# Predictions of a model fitted to DFT for materials that may not exist

| Formula | Method | Remark | Young's modulus E [GPa] |
|---|---|---|---|
| non-crystalline Si0.13Te0.5S0.37 | ML-r²SCAN+rVV10 | a learned potential made the glass | 16.6 |
| amorphous Ge44Sb14Se31Te11 | ML-r²SCAN+rVV10 | a learned potential made the glass | 32.4 |
| non-crystalline Ga0.07As0.45Se0.48 | ML-r²SCAN+rVV10 | a learned potential made the glass | 19.5 |
| amorphous Cr51Si49 oxide | ML-r²SCAN+rVV10 | a learned potential made the glass | 52.4 |
| non-crystalline Ti0.73Zr0.17Sc0.1O1.95 | ML-r²SCAN+rVV10 | a learned potential made the glass | 129 |
| non-crystalline Zr0.2Si0.45C0.14N0.21 (mass density 1.921 g cm⁻³) | ML-r²SCAN+rVV10 | a learned potential made the glass | 107 |
| non-crystalline Hf0.79Sr0.11La0.1O1.84 | ML-r²SCAN+rVV10 | a learned potential made the glass | 124 |
| non-crystalline Ti0.91Mg0.09O1.91 | ML-r²SCAN+rVV10 | a learned potential made the glass | 124 |
| non-crystalline Al0.86Zr0.14O1.57 | ML-r²SCAN+rVV10 | a learned potential made the glass | 157 |
| amorphous Ge23Sb35Se42 | ML-r²SCAN+rVV10 | a learned potential made the glass | 26.3 |
| non-crystalline Ga0.43Y0.25B0.19Si0.13O1.565 | ML-r²SCAN+rVV10 | a learned potential made the glass | 91 |
| non-crystalline Ta0.09B0.06P0.85 | ML-r2SCAN | a learned potential made the glass; the modulus is about 15% above a fully relaxed glass's | 64 |
| non-crystalline Zn0.57B0.25Sn0.18O1.305 | ML-r²SCAN+rVV10 | a learned potential made the glass | 94 |
| a-WO₃-SiO₂-MgO-Al₂O₃ (16.3 mol% SiO₂, 15.3 mol% MgO and 2 mol% Al₂O₃, balance WO₃) | ML-r²SCAN+rVV10 | a learned potential made the glass | 43.2 |
| a-Ta0.71Cu0.14Pt0.1Ir0.05 | ML-r2SCAN | a learned potential made the glass; the modulus is about 15% above a fully relaxed glass's | 150 |
| non-crystalline Y0.8N0.2 (mass density 2.551 g cm⁻³) | ML-r²SCAN+rVV10 | a learned potential made the glass | 68 |